# Surrogate-model predictions for real and hypothetical materials (not simulated directly)

When YPdNi [Imma, No. 74] is calculated with ML-r²SCAN, the ΔH_f is -0.60 eV/atom.